Estimates for ideal, clean interfaces

{"formula": "Fm-3m TiN(100) on Pnma Pd3B(110)", "xc": "ML-predicted r²SCAN+rVV10", "interfacial work of separation [J/m^2]": 1.9}